ML-r2SCAN shifted to the HSE06 gap gives RbLiCdO$_2$ [C2/m] a direct absorption edge (α = 10 μm⁻¹) of 3.62 eV.
ML-r²SCAN predicts that Li2Mn15Ge6C12 [P-6] has a square root of the mean-square Fermi velocity of 2.41 ×10⁵ m/s.
ML-r²SCAN gives KScTiO4 [P4/nmm] an elastic stiffness C33 of 105 GPa.
ML-r²SCAN predicts that Zr$_4$Ir$_3$Ga [Pmm2] has an elastic stiffness C44 of 58.5 GPa.